Learned estimates of DFT results for possibly hypothetical materials (not calculations)

[ML-HSE06 + spin-orbit coupling] In0.125Ga0.875As/InP heterojunction (substrate: InP(110)) (remark: this method failed a lab check): hole barrier from the first layer into the second = 0.55 eV
[ML-HSE06 + spin-orbit coupling] ZnS0.25Se0.75/In0.4375Ga0.5625As heterojunction (substrate: AlP(001)) (remark: this method failed a lab check): hole barrier from the first layer into the second = -1.25 eV
[ML-HSE06 + spin-orbit coupling] Zn0.8125Cd0.1875S0.1875Se0.8125/In0.3125Al0.6875As0.9375Sb0.0625 heterojunction (substrate: InP(001)) (remark: this method failed a lab check): hole barrier from the first layer into the second = -0.66 eV
[ML-HSE06 + spin-orbit coupling] Zn0.6875Cd0.3125Se/In0.5Al0.4375Ga0.0625P on GaAs(001) (remark: this method failed a lab check): hole barrier from the first layer into the second = -0.08 eV
[ML-HSE06 + spin-orbit coupling] In0.875Ga0.125As/In0.25Al0.75P heterojunction (substrate: In0.5Al0.5As(001)) (remark: this method failed a lab check): hole barrier from the first layer into the second = 0.67 eV
[ML-HSE06 + spin-orbit coupling] Al0.8125Ga0.1875As/ZnS0.3125Se0.5Te0.1875 heterojunction (substrate: GaAs(001)) (remark: this method failed a lab check): hole barrier from the first layer into the second = 0.31 eV
[ML-HSE06 + spin-orbit coupling] In0.625Al0.375P/Si0.125Ge0.78125Sn0.09375 heterojunction (substrate: GaP0.25Sb0.75(001)) (remark: this method failed a lab check): hole barrier from the first layer into the second = -1.05 eV
[ML-HSE06 + spin-orbit coupling] Al0.4375Ga0.5625As/In0.75Al0.25P heterojunction (substrate: Ge(110)) (remark: this method failed a lab check): hole barrier from the first layer into the second = 0.24 eV
[ML-HSE06 + spin-orbit coupling] GaSb/InAs0.375P0.625 on GaSb(001) (remark: this method failed a lab check): hole barrier from the first layer into the second = 0.69 eV
[ML-HSE06 + spin-orbit coupling] In0.3125Ga0.6875P0.125Sb0.875/Al0.75Ga0.25Sb on CdSe0.8125Te0.1875(110) (remark: this method failed a lab check): hole barrier from the first layer into the second = 0.28 eV
[ML-HSE06 + spin-orbit coupling] Al0.4375Ga0.5625Sb/In0.4375Al0.5625As on InP(001) (remark: this method failed a lab check): hole barrier from the first layer into the second = 1.00 eV
[ML-HSE06 + spin-orbit coupling] Hg0.375Zn0.625Te/In0.5Ga0.5As0.125P0.875 heterojunction (substrate: CdTe(001)) (remark: this method failed a lab check): hole barrier from the first layer into the second = -0.02 eV
[ML-HSE06 + spin-orbit coupling] Al0.0625Ga0.9375As0.0625Sb0.9375/In0.375Al0.375Ga0.25As0.5Sb0.5 heterojunction (substrate: GaSb(001)) (remark: this method failed a lab check): hole barrier from the first layer into the second = 0.36 eV
[ML-HSE06 + spin-orbit coupling] Zn0.875Mg0.125S/Zn0.75Mg0.25S on GaAs(001) (remark: this method failed a lab check): hole barrier from the first layer into the second = 0.13 eV
[ML-HSE06 + spin-orbit coupling] Al0.1875Ga0.8125As/Hg0.5Cd0.25Mg0.25Se heterojunction (substrate: GaAs(001)) (remark: this method failed a lab check): hole barrier from the first layer into the second = 0.33 eV
[ML-HSE06 + spin-orbit coupling] GaAs/InAs0.125P0.875 on GaAs(001) (remark: this method failed a lab check): hole barrier from the first layer into the second = 0.18 eV
[ML-HSE06 + spin-orbit coupling] Si0.21875Ge0.78125/Si0.15625Ge0.84375 heterojunction (substrate: Si0.72Ge0.28(001)) (remark: this method failed a lab check): hole barrier from the first layer into the second = -0.07 eV
[ML-HSE06 + spin-orbit coupling] InAs0.9375Sb0.0625/In0.875Ga0.125P heterojunction (substrate: InAs(001)) (remark: this method failed a lab check): hole barrier from the first layer into the second = 0.27 eV
[ML-HSE06 + spin-orbit coupling] InAs/Al0.875Ga0.125Sb heterojunction (substrate: InAs(001)) (remark: this method failed a lab check): hole barrier from the first layer into the second = -0.29 eV
[ML-HSE06 + spin-orbit coupling] Al0.125Ga0.875Sb/InAs0.375P0.625 heterojunction (substrate: InAs0.3125P0.6875(001)) (remark: this method failed a lab check): hole barrier from the first layer into the second = 0.95 eV
[ML-HSE06 + spin-orbit coupling] In0.5Ga0.5As0.9375Sb0.0625/Al0.5625Ga0.4375As0.1875Sb0.8125 heterojunction (substrate: In0.75Ga0.25As(001)) (remark: this method failed a lab check): hole barrier from the first layer into the second = -0.24 eV
[ML-HSE06 + spin-orbit coupling] In0.125Ga0.875Sb/In0.125Al0.75Ga0.125Sb heterojunction (substrate: Al0.875Ga0.125Sb(001)) (remark: this method failed a lab check): hole barrier from the first layer into the second = 0.34 eV
[ML-HSE06 + spin-orbit coupling] In0.1875Ga0.8125N/Cd0.25Zn0.75O heterojunction (substrate: GaN(10−10)) (remark: this method failed a lab check): hole barrier from the first layer into the second = 0.00 eV
[ML-HSE06 + spin-orbit coupling] Ge/Al0.125Ga0.875As0.75P0.25 heterojunction (substrate: GaAs0.8125P0.1875(001)) (remark: this method failed a lab check): hole barrier from the first layer into the second = 0.79 eV